Rough figures, taken from calculations and perturbed at random

approximate HSE run on Si, gallium-sodium pair (Ga(Si)–Na(i)) finished: pairing energy (> 0 is attractive) for E_F at the VBM = 0.74 eV
approximate HSE run on beta-Si3N4, germanium-magnesium pair (Ge(Si)–Mg(Si)) (remark: the host may rearrange around Ge_Si–Mg_Si(+1)) finished: pairing energy (> 0 is attractive) for Ge(Si)[0] + Mg(Si)[0] + h⁺ -> (Ge(Si)-Mg(Si))[+] = 0.37 eV
approximate HSE run on monoclinic ZrO2 in P2_1/c, no. 14, chlorine-gallium pair (Cl(O)–Ga(Zr)) finished: pairing energy (> 0 is attractive) for Cl(O)[-] + Ga(Zr)[-] -> (Cl(O)-Ga(Zr))[2-] = 1.34 eV
approximate HSE run on monoclinic HfO2 in P2_1/c, no. 14, magnesium-magnesium pair (Mg(Hf)–Mg(Hf)) (remark: Mg_Hf–Mg_Hf(-4) may not be converged) finished: pairing energy (> 0 is attractive) for Mg(Hf)[2-] + Mg(Hf)[2-] -> (Mg(Hf)-Mg(Hf))[4-] = -0.56 eV
approximate HSE run on HfZrO4 in Pc, interstitial H next to interstitial O, an ordered alloy finished: pairing energy (> 0 is attractive) for H(i)[-] + O(i)[2-] -> (H(i)-O(i))[3-] = 0.12 eV
approximate HSE run on alpha-Al2O3, germanium-magnesium pair (Ge(Al)–Mg(Al)) finished: pairing energy (> 0 is attractive) for Ge(Al)[+] + Mg(Al)[0] -> (Ge(Al)-Mg(Al))[+] = 0.29 eV
approximate HSE run on GaN, tin-nitrogen pair (Sn(Ga)–N(i)) finished: pairing energy (> 0 is attractive) for E_F at the VBM = -0.7 eV
approximate HSE run on GaAs, selenium-hydrogen pair (Se(As)–H(i)) finished: pairing energy (> 0 is attractive) for E_F at midgap = 0.31 eV
approximate HSE run on 4H-SiC, chlorine-fluorine pair (Cl(C)–F(i)) finished: pairing energy (> 0 is attractive) for Cl(C)[2+] + F(i)[-] -> (Cl(C)-F(i))[+] = 1.65 eV
approximate HSE run on InGaZnO4 in P2/m, no. 10, gallium-vacancy pair (Ga(Zn)–V(In)), chemically ordered alloy (remark: Ga_Zn–v_In can rearrange into a lower defect) finished: pairing energy (> 0 is attractive) for Ga(Zn)[+] + V(In)[3-] -> (Ga(Zn)-V(In))[2-] = 0.91 eV
approximate HSE run on rhombohedral LaAlO3 in R-3c, no. 167, strontium-hydrogen pair (Sr(La)–H(i)) finished: pairing energy (> 0 is attractive) for Sr(La)[0] + H(i)[+] -> (Sr(La)-H(i))[+] = 0.04 eV
approximate HSE run on beta-Ga2O3 in C2/m, no. 12, nitrogen-sulfur pair (N(O)–S(O)) finished: pairing energy (> 0 is attractive) for N(O)[-] + S(O)[0] -> (N(O)-S(O))[-] = -0.07 eV
approximate HSE run on quartz (SiO2) in P3_221, no. 154, boron-hydrogen pair (B(Si)–H(i)) finished: pairing energy (> 0 is attractive) for B(Si)[0] + H(i)[+] -> (B(Si)-H(i))[+] = 0.62 eV
approximate HSE run on AlN, hafnium-oxygen pair (Hf(Al)–O(N)) finished: pairing energy (> 0 is attractive) for Hf(Al)[-] + O(N)[-] -> (Hf(Al)-O(N))[2-] = 1.78 eV
approximate HSE run on bixbyite In2O3 in Ia-3, Mo on In's site next to Si on In's site finished: pairing energy (> 0 is attractive) for neutral defects = -0.23 eV